Surrogate-model predictions for materials that may not exist (not calculations)

Q: What does ML-r2SCAN+rVV10 give for melt-quenched amorphous Sn0.51Al0.43Ge0.06O1.785 (remark: a learned potential made the glass)?
A: The Young's modulus is 144 GPa.

Task: estimate the ML-HSE result for orthorhombic H16PbC15N10Cl2 (space group #53).
Answer: estimated band gap 3.64 eV